{"compound": "Cu2MgSnTe4", "space_group": "I-42m, #121", "system": "Ni_Sn, in the growth that favours it most", "method": "ML-r2SCAN+rVV10 with HSE06 band edges", "remark": "further charges may be stable", "energy of defect formation with the Fermi level at the gap centre [eV]": 1.23}
{"compound": "MgY2S4", "space_group": "Fd-3m, #227", "system": "neutral V_Mg, Mg-rich", "method": "ML-DFT-r2SCAN", "defect formation enthalpy ΔHf [eV]": 6.42}
{"compound": "Pt3Mg on amorphous Al2O3", "method": "ML-DFT-r2SCAN", "remark": "a learned potential made the glass", "unrelaxed Wad [J/m2]": 1.81}
{"compound": "ordered SiSe0.8S1.2", "space_group": "Fm-3m, #225", "method": "ML-DFT-r2SCAN", "low-frequency dielectric constant": 5.11}